Task: estimate the ML-r²SCAN result for CaPtAuAl2 (P4/nmm).
Answer: density of states at the Fermi level 0.46 per eV per atom

Task: estimate the ML-r2SCAN+rVV10 result for the Ti (0001)–PbF₂ (110) interface.
Answer: interface spacing 1.4 angstrom

Task: estimate the ML-r²SCAN result for orthorhombic Co2 Ni1 Zr2 (Immm).
Answer: interband imaginary permittivity ε″ at 1.5 eV 35

Task: estimate the ML-r2SCAN+rVV10 result for melt-quenched amorphous Si-C-H-N (14 at.% C, 9 at.% H and 7 at.% N, balance Si, ρ = 2.528 g/cm³) (remark: a learned potential made the glass).
Answer: mean bond length 2.14 angstrom

Q: What does ML-r2SCAN+U give for gamma-nickel(II) orthosilicate?
A: The Debye temperature θD is 718 K.

Task: estimate the ML-r²SCAN result for Sc3PtAg2 (Cmmm).
Answer: volume 19 Å³/atom

Task: estimate the ML-r²SCAN result for hexagonal C2 Sr1 Zn3 (P6/mmm).
Answer: cohesive energy Ec 3.4 eV per atom

Task: estimate the ML-r²SCAN result for monoclinic Ca1 Mn2 O6 Sn1 (P2₁).
Answer: bandwidth of the spin-wave dispersion 62 meV